Output of a DFT surrogate for possibly hypothetical materials (not first-principles results):

[ML-r²SCAN+rVV10] Pd₇Se₂ in P2₁/c: intraband plasma frequency = 2.43 eV